Learned estimates of DFT results (not calculations).

ML-r2SCAN+U+rVV10 run on Cl8Co2FrRb (P-1, No. 2) finished: estimated band gap = 1.50 eV